Machine-learning estimates, not calculations

At the ML-estimated r²SCAN+rVV10 level, P-62m Pt2Ge(10-10) on P6/mmm YbSi2(11-20) shows a work of separation W_sep of 3.24 J/m².
At the ML-estimated r²SCAN+rVV10 level, Nb2C(100) on WSe2(0001) (remark: this method failed a lab check: work of separation) shows a work of separation W_sep of 1.28 J/m².
At the ML-estimated r²SCAN+rVV10 level, CuSe2(101) on InAs(110) (remark: this method failed a lab check: work of separation) shows a work of separation W_sep of 0.67 J/m².
According to ML-estimated r²SCAN+rVV10, HfO2(010) [Pbca] on OsAl2(001) has a work of separation W_sep of 2.46 J/m².
At the ML-estimated r²SCAN+rVV10 level, MgO(100) on BaZnF4(010) shows a work of separation W_sep of 0.43 J/m².
According to ML-estimated r²SCAN+rVV10, orthorhombic CaSnO3(001) on Ca3WO6(010) has a work of separation W_sep of 2.64 J/m².
At the ML-estimated r²SCAN+rVV10 level, Ba2ZrO4(110) on Tm2O2S(01-11) shows a work of separation W_sep of 1.29 J/m².
According to ML-estimated r²SCAN+rVV10, Ag(111) on BaCO3(100) (remark: this method failed a lab check: work of separation) has a work of separation W_sep of 0.54 J/m².